Source of all values: a machine-learned model estimating the named method's output, not calculations or measurements. Some random noise has been added.

The table lists the ML-HSE06 defect-pair binding energy for substitutional Bi on the O site paired with one Sr atom in place of a host In atom at nearest-neighbour distance in In2O3 (remark: all defects neutral) as 1.39 eV.
Density functional theory with ML-HSE06 puts the pair stabilization energy (energy saved by combining two neutral defects into a neutral complex) for quartz-type GeO2 with one Cl atom in an interstitial position sitting right next to O at an interstitial site at 1.0 eV.
In the ML-HSE06 description of a pair of adjacent defects in fluorite CaF2 comprising La on the Ca sublattice and one Co atom in place of a host Ca atom, the complex binding energy (sum of the two neutral formation energies minus that of the neutral pair) is 1.1 eV.
Based on ML-HSE06, the complex binding energy (sum of the two neutral formation energies minus that of the neutral pair) for a single F atom replacing Te directly beside Nb substituting for Cd in zinc-blende CdTe is estimated at 0.7 eV.
Estimated binding energy (neutral pair relative to its separate neutral parts, positive if bound) for a complex of the V_O defect and one Zn atom in place of a host Sc atom at nearest-neighbour separation in Sc2O3 (Ia-3) (ML-HSE06): 4.46 eV.
